Estimated by a model fitted to DFT

ML-predicted hybrid DFT (HSE06) predicts that a defect pair of a silicon-for-hafnium substitution and a copper interstitial defect in hafnium oxide (HfO<sub>2</sub>) (space group #29) has an association energy (positive means attraction) for Si<sub>Hf</sub><sup>0</sup> + Cu<sub>i</sub><sup>2+</sup> ⇌ (Si<sub>Hf</sub>–Cu<sub>i</sub>)<sup>2+</sup> of 1.25 eV.